Output of a DFT surrogate for possibly hypothetical materials (not simulated directly).

According to ML-HSE06+SOC, In0.125Ga0.875N/AlN on Al0.35Ga0.65N(0001) (remark: this method failed a lab check) has a conduction band step from In₀.₁₂₅Ga₀.₈₇₅N to AlN of 1.72 eV.